# Learned estimates of DFT results for real and hypothetical materials (not calculations)

Calculations on amorphous SiO2/HfO2 with an oxide layer of 50% Pb and 50% Tb with ML-r2SCAN (remark: a learned potential made the glass; this method failed a lab check; the HfO2 is largely crystalline) yield a Vt shift of -0.684 V.

Calculations on amorphous SiO2/HfO2 with an oxide layer of 50% Cs and 50% W with ML-r2SCAN (remark: a learned potential made the glass; this method failed a lab check; the HfO2 is largely crystalline) yield a Vt shift of -1.230 V.

With ML-r2SCAN, we obtain for amorphous SiO₂/HfO₂ with a mixed-oxide dipole layer (75% Cs, 25% Th) (remark: a learned potential made the glass; this method failed a lab check; the HfO2 is largely crystalline) a Vt shift of -1.699 V.

Calculations on amorphous SiO₂/HfO₂ with a mixed-oxide dipole layer (75% Li, 25% La) with ML-r2SCAN (remark: a learned potential made the glass; this method failed a lab check; the HfO2 is largely crystalline) yield a Vt shift of -0.836 V.

With ML-r2SCAN, we obtain for amorphous SiO₂/HfO₂ with a mixed-oxide dipole layer (50% Ti, 50% Mg) (remark: a learned potential made the glass; this method failed a lab check; the HfO2 is largely crystalline) a Vt shift of -0.183 V.

Calculations on amorphous SiO₂/HfO₂ with a mixed-oxide dipole layer (75% Nb, 25% Ta) with ML-r2SCAN (remark: a learned potential made the glass; this method failed a lab check; the HfO2 is largely crystalline) yield a Vt shift of -0.232 V.

Calculations on amorphous SiO₂/HfO₂ with a mixed-oxide dipole layer (50% Ag, 50% Tm) with ML-r2SCAN (remark: a learned potential made the glass; this method failed a lab check; the HfO2 is largely crystalline) yield a Vt shift of -0.814 V.

Calculations on amorphous SiO₂/HfO₂ with a mixed-oxide dipole layer (50% C, 50% Sc) with ML-r2SCAN (remark: a learned potential made the glass; this method failed a lab check; the HfO2 is largely crystalline) yield a Vt shift of -0.308 V.